Estimated by a model fitted to DFT

zircon (ZrSiO4), Al_Zr-Se_O by ML-estimated HSE (remark: shallow levels aren't counted) => (+/0) CTL above the VBM 1.86 eV
α-Al2O3 (space group R-3c), C on Al's site next to Nb on Al's site by estimated HSE => pairing energy (energy released on pairing) for C_Al^3- + Nb_Al^0 -> (C_Al–Nb_Al)^3- 2.56 eV
InGaZnO4 (IGZO) (space group P2/m, no. 10), V_In-Na_i, an ordered alloy by ML-HSE (remark: shallow levels aren't counted) => (−/2−) CTL above the VBM 1.05 eV
4H-silicon carbide (space group P63mc, no. 186), Sb_Si-Sc_C by surrogate HSE (remark: shallow levels aren't counted) => (+/0) CTL above the VBM 1.27 eV
hexagonal boron nitride, N_B-W_B by ML-predicted HSE (remark: shallow levels aren't counted) => acceptor ionization energy (0/−) 4.31 eV
HfO2 (hafnia) (space group Pca21, no. 29), Ca_Hf-Fe_i by ML-estimated HSE => pairing energy (energy released on pairing) for Ca_Hf^0 + Fe_i^3+ -> (Ca_Hf–Fe_i)^3+ 1.09 eV
tetragonal STO, Fe_Sr-Mg_Ti by ML-HSE => pairing energy (energy released on pairing) for Fe_Sr^+ + Mg_Ti^0 + h⁺ -> (Fe_Sr–Mg_Ti)^2+ 0.49 eV
rutile germania (space group P42/mnm, no. 136), Br_O-Sb_Ge by ML-HSE => pairing energy (energy released on pairing) for Br_O^+ + Sb_Ge^+ -> (Br_O–Sb_Ge)^2+ -0.66 eV
Ga2O3 (gallium(III) oxide) (space group C2/m, no. 12), interstitial Mo (Mo_i) diffusion, β-phase, charge state +3 by estimated r²SCAN => migration barrier 1.41 eV
HfZrO4 (HZO) (space group Pc, no. 7), interstitial Ta (Ta_i) diffusion, ordered ferroelectric, charge state +3 by ML-predicted HSE => migration barrier 2.24 eV
WSe2 (tungsten diselenide) (space group P63/mmc, no. 194), interstitial Be (Be_i) diffusion, bulk 2H, charge state +2 by surrogate r²SCAN => migration barrier 0.83 eV
GaN (gallium nitride), Nb_Ga-Y_Ga by ML-estimated HSE => pairing energy (energy released on pairing) for neutral defects 0.21 eV
CuAu-I ordered InGaAs2 (space group P-4m2, no. 115), S_As-Se_As, an ordered alloy by ML-HSE => pairing energy (energy released on pairing) for neutral defects -0.27 eV
MgO (magnesium oxide), interstitial Mn (Mn_i) diffusion, charge state +1 by surrogate r²SCAN => migration barrier 0.41 eV
ZnO (zinc oxide), P_O-Cl_i by ML-HSE => pairing energy (energy released on pairing) for n-type limit, E_F = E_c 1.08 eV
Si (silicon), interstitial Ni (Ni_i) diffusion, charge state +2 by ML-estimated HSE => migration barrier 0.65 eV